Estimates for ideal, clean interfaces

Compound; Functional; Remark; Work of separation [J/m²]
Ta₂Se(001) deposited on YPt₃(100); estimated r²SCAN+rVV10; -; 1.52
HfSe₂(0001) deposited on BAs(111)A; estimated r²SCAN+rVV10; -; 0.31
P6/mmm YGa2(0001) on P4/mmm BaNb4O6(001); estimated r²SCAN+rVV10; -; 2.13
Cmc21 MoP2(010) on P42/mmc PtS(110); estimated r²SCAN+rVV10; this method failed a lab check: work of separation; 1.82
CuAu(110) deposited on TaSe₃(001); estimated r²SCAN+rVV10; -; 1.1
Imm2 Cu2GeTe3(010) on P42/mnm ZnSb2O6(101); estimated r²SCAN+rVV10; this method failed a lab check: work of separation; 0.59
Al(110) deposited on RhSi(100); estimated r²SCAN+rVV10; -; 2.25
cubic GaN(100) deposited on AlSb(110); estimated r²SCAN+rVV10; -; 2.8
Pd(111) in contact with Nb₂C(011̄2); estimated r²SCAN+rVV10; this method has passed no lab check, and failed one on pairs that react; 4.09
Mo₃B₂(100) deposited on PrCuS₂(001); estimated r²SCAN+rVV10; this method failed a lab check: work of separation; 2.33
ScPt₃(110) deposited on Ga₂AsP(001) [zincblende (100)]; estimated r²SCAN+rVV10; this method failed a lab check: work of separation; 2.73
Cu₃Au(111) in contact with CoSi(110); estimated r²SCAN+rVV10; this method has passed no lab check, and failed one on pairs that react; 2.72
Cu(100) deposited on TiSi(210); estimated r²SCAN+rVV10; -; 3.15
Fm-3m NdS(100) on I4/mmm MoSi2(110); estimated r²SCAN+rVV10; -; 1.76
Ni₃Si(110) deposited on AlSb(110); estimated r²SCAN+rVV10; this method failed a lab check: work of separation; 3.07
VIr₃(111) deposited on Sb₂TeSe₂(0001); estimated r²SCAN+rVV10; this method failed a lab check: work of separation; 1.5
Fm-3m Ir(100) on R-3m Bi(01-12); estimated r²SCAN+rVV10; -; 3
F-43m BP(110) on P-4m2 AlInP2(100) [zincblende (110)]; estimated r²SCAN+rVV10; -; 1.64
ScS(100) deposited on HoMg(100); estimated r²SCAN+rVV10; -; 1.86
TiAl₃(101) deposited on Nb₂C(100); estimated r²SCAN+rVV10; -; 4.15
Ti₂O(101̄0) deposited on BaPd(010); estimated r²SCAN+rVV10; -; 1.96
Ta₂C(0001) deposited on NdSb(100); estimated r²SCAN+rVV10; -; 2.46
ThRh₃(100) deposited on SrS(100); estimated r²SCAN+rVV10; this method failed a lab check: work of separation; 1.7
ZrRu(110) deposited on Mg₂GeO₄(110); estimated r²SCAN+rVV10; this method failed a lab check: work of separation; 2.96
ferroelectric orthorhombic ZrO₂(110) deposited on Sr₃SiO(100); estimated r²SCAN+rVV10; -; 1.48
P-3m1 Ti2O(10-10) on Pbam PbZrO3(011); estimated r²SCAN+rVV10; this method failed a lab check: work of separation; 3.2
Fe₃O₄(110) deposited on TiB₂(101̄1); estimated r²SCAN+rVV10; -; 3.18
I4/m Zr5Te4(100) on I4/mmm Bi2O2Se(101); estimated r²SCAN+rVV10; this method failed a lab check: work of separation; 0.38
Bi(011̄2) deposited on Ta₅Si₃(211); estimated r²SCAN+rVV10; -; 2
TaB₂(0001) deposited on IrGe(001); estimated r²SCAN+rVV10; -; 4.34
PtTe₂(0001) deposited on Pt₂Ge(101̄0); estimated r²SCAN+rVV10; -; 1.32
Pd₃Sn(100) deposited on LaBr₃(101̄0); estimated r²SCAN+rVV10; this method failed a lab check: work of separation; 0.69